{"formula": "non-crystalline In0.63Zn0.25Sn0.12O1.44", "xc": "ML-r2SCAN", "remark": "a learned potential made the glass", "zero-frequency dielectric constant": 15.5}
{"formula": "amorphous Hf46Al19Y20La15 oxide", "xc": "ML-r2SCAN", "remark": "a learned potential made the glass", "zero-frequency dielectric constant": 18.3}
{"formula": "non-crystalline tin oxynitride (N/(N+O) = 0.42)", "xc": "ML-r2SCAN", "remark": "a learned potential made the glass", "zero-frequency dielectric constant": 21.4}
{"formula": "amorphous Si60Ti22Sb18 oxide", "xc": "ML-r2SCAN", "remark": "a learned potential made the glass", "zero-frequency dielectric constant": 6.88}
{"formula": "amorphous Y42Zr34Hf24 oxynitride with 29% N", "xc": "ML-r2SCAN", "remark": "a learned potential made the glass", "zero-frequency dielectric constant": 23.0}
{"formula": "non-crystalline Ga0.5In0.28Zn0.22O1.39", "xc": "ML-r2SCAN", "remark": "a learned potential made the glass", "zero-frequency dielectric constant": 13.2}
{"formula": "non-crystalline Ge0.04Si0.23Te0.32S0.41", "xc": "ML-r2SCAN", "remark": "a learned potential made the glass", "zero-frequency dielectric constant": 8.6}
{"formula": "non-crystalline Ti0.45Ta0.42Ge0.13O2.21", "xc": "ML-r2SCAN", "remark": "a learned potential made the glass", "zero-frequency dielectric constant": 19.9}
{"formula": "non-crystalline Te0.82Ta0.18O2.09", "xc": "ML-r2SCAN", "remark": "a learned potential made the glass", "zero-frequency dielectric constant": 24.0}
{"formula": "non-crystalline Si0.74Al0.21Ba0.05O1.845", "xc": "ML-r2SCAN", "remark": "a learned potential made the glass", "zero-frequency dielectric constant": 4.93}
{"formula": "non-crystalline Ta0.56Al0.27Nb0.17O2.23", "xc": "ML-r2SCAN", "remark": "a learned potential made the glass", "zero-frequency dielectric constant": 15.1}
{"formula": "non-crystalline Sn0.64Zn0.19P0.1Ga0.07O1.825", "xc": "ML-r2SCAN", "remark": "a learned potential made the glass", "zero-frequency dielectric constant": 13.3}
{"formula": "non-crystalline Sn0.67Mg0.14Zn0.1K0.09O1.625", "xc": "ML-r2SCAN", "remark": "a learned potential made the glass", "zero-frequency dielectric constant": 13.3}
{"formula": "non-crystalline Si0.67Ge0.28B0.05O1.975", "xc": "ML-r2SCAN", "remark": "a learned potential made the glass", "zero-frequency dielectric constant": 4.22}
{"formula": "amorphous Ga86Zn14 oxide", "xc": "ML-r2SCAN", "remark": "a learned potential made the glass", "zero-frequency dielectric constant": 11.4}
{"formula": "non-crystalline Si0.57Y0.37Ta0.06O1.845", "xc": "ML-r2SCAN", "remark": "a learned potential made the glass", "zero-frequency dielectric constant": 9.4}